ML-r2SCAN predicts that cubic BiAg2Pd (F-43m) has a θ_Debye of 156 K.
ML-r2SCAN gives hexagonal AuPt2Sn3Sr3 (P-62m) a θ_Debye of 207 K.
ML-r2SCAN predicts that hexagonal AuZrHf (P63/mmc) has a θ_Debye of 243 K.
ML-r2SCAN predicts that trigonal IrMgAgF6 (P-31c) has a θ_Debye of 231 K.
ML-r2SCAN+rVV10 predicts that tetragonal Sc3La2As5 (I4/mmm) has a θ_Debye of 338 K.
ML-r2SCAN predicts that hexagonal Y8Se (P-62m) has a θ_Debye of 261 K.
ML-r2SCAN predicts that rhombohedral Ru2Pu (R-3m) has a θ_Debye of 174 K.
ML-r2SCAN predicts that monoclinic Si9PN2 (P2/m) has a θ_Debye of 666 K.
ML-r2SCAN gives tetragonal IrZrIn4 (P4/mmm) a θ_Debye of 255 K.
ML-r2SCAN predicts that tetragonal Mg2Rh9Y (P4/mmm) has a θ_Debye of 369 K.
ML-r2SCAN gives rhombohedral TiNiHfO (R3m) a θ_Debye of 380 K.
ML-r2SCAN predicts that tetragonal Au2PtGa6La2Sr (P4/mmm) has a θ_Debye of 237 K.
ML-r2SCAN gives TbFe4Nb8 (C2/c) a θ_Debye of 316 K.
ML-r2SCAN gives tetragonal Al3Ge3SbTe8 (I-4m2) a θ_Debye of 197 K.
ML-r2SCAN predicts that hexagonal IrV6Sb2 (P-62m) has a θ_Debye of 352 K.
ML-r2SCAN gives orthorhombic SnNi7Al3As3P3 (Pnma) a θ_Debye of 435 K.